Properties predicted by machine learning for materials that may not exist (not simulated directly)

[ML-r2SCAN+rVV10 with HSE06 band edges] Ga(010)/Ti-terminated orthorhombic perovskite-type CaTiO3(010): n-type Schottky barrier = 0.35 eV
[ML-HSE06 hybrid DFT] Mg3Se2Te in Cc: clamped-ion dielectric permittivity ε(∞) = 4.58
[ML-r2SCAN+rVV10] Sc4SeS5 in Cm: average lattice thermal conductivity κL at 300 K without isotope scattering (Boltzmann transport equation, r2SCAN) = 5.0 W/(m K)
[ML-r2SCAN+rVV10 with HSE06 band edges] NaMgF3(001) (Pnma)/Mg3P2O8(011) (P21/c) interface: valence band lineup (film measured from the substrate) = -2.15 eV
[ML-r2SCAN+rVV10] CsCl(110) (Pm-3m)/GeSe(001) (Pnma) interface (remark: this method failed a lab check): interface separation energy = 0.26 J m⁻²
[ML-r2SCAN meta-GGA] CaSc14SnS24 in R3: E_f = -2.04 eV/atom
[ML-r2SCAN meta-GGA] amorphous SiO2/HfO2 gate stack with 75% Eu–25% U oxide dipole layer (remark: a learned potential made the glass; this method failed a lab check; the HfO2 is largely crystalline): threshold voltage shift = -0.301 V
[ML-r2SCAN+rVV10] amorphous Ti47Hf34Zr19 oxide (remark: a learned potential made the glass): tensile modulus = 135 GPa
[ML-r2SCAN meta-GGA] a-Al21.8Hf15.2O63 (remark: a learned potential made the glass): εs = 13.0
[ML-r2SCAN meta-GGA] SrCoSi2 in R-3m, (0001)-oriented surface: surface energy σ = 1.09 J m⁻²
[ML-r2SCAN with HSE06 band edges] V4NiPdO12 in P-1, vanadium vacancy (remark: further charges may be stable): E(+/0) - E_VBM = 0.46 eV
[ML-r2SCAN meta-GGA] amorphous SiO2/HfO2 gate stack with 50% Al–50% Mg oxide dipole layer (remark: a learned potential made the glass; this method failed a lab check; the HfO2 is largely crystalline): threshold voltage shift = -0.129 V